1. Ca8AuIn2 (#12): ML-DFT (r2SCAN) visible light transmittance of a 10 nm film 38.5 %